Estimates, from a fitted model

Each compound, then its ML-estimated Debye temperature [K]
Li$_{0.3}$TaS$_{1.8}$Te$_{0.2}$: 243
Sr$_{2}$FeReO$_{6}$ (space group Fm$\bar{3}$m, No. 225): 403
Ba$_{2}$CuSe$_{0.7}$W$_{0.3}$S$_{6}$: 227
AgVAs$_{2}$: 261
Fe$_{0.92}$Si$_{2}$Ir$_{0.08}$: 697
Sr$_{4}$Nb$_{2}$O$_{9}$: 410
ErMo$_{6}$S$_{8}$: 338
MgCu$_{1.25}$As$_{0.96}$P$_{0.04}$ (space group F$\bar{4}$3m, No. 216): 291
LaRhO$_{5}$: 347
Ca$_{2}$MgIrO$_{6}$: 490
TiOs$_{2}$As$_{2}$: 312
Cr3SiPt (space group Cmcm): 406
LaHfMg: 196
La$_{3}$Ge$_{2}$: 216
SiVS: 583
CeSiPd$_{2}$: 217
BaGdAuPt$_{3}$: 203
TmPd2Ge2: 259
SrSiAs$_{3}$: 260
CrNi: 523
PbS$_{2}$: 206
RhBiS (space group P2$_{1}$3, No. 198): 298
Cr5Bi3: 211
Ca$_{2}$Al: 320
CIr$_{2}$Al: 301
BaAgSb$_{2}$ (space group P4/nmm, No. 129): 218
CaCd$_{5}$P$_{4}$: 271
Li$_{12}$La$_{11}$Pd$_{16}$: 204
LaCr$_{3}$As$_{12}$Ir$_{5}$Os$_{4}$: 303
Te7O3: 176
DyCr$_{2}$Si$_{2}$: 429
NiGe$_{7}$: 325